Learned estimates of DFT results for real and hypothetical materials (not simulated directly):

Crystal	Space group	System	Functional	Result
Ag₃Nb₂Na₆PSe₈S₄	P1̄	(001) surface plane	ML-r²SCAN	surface formation energy 0.21 J m⁻²
PtIn₂ on top of c-BN(001)	-	-	ML-r²SCAN	interface energy 5.07 J m⁻²